Surrogate-model predictions

| Crystal | Method | Work of separation [J/m²] |
|---|---|---|
| Cmcm InPO4(011) on Pbca HfO2(010) | ML-r²SCAN+rVV10 | 1.8 |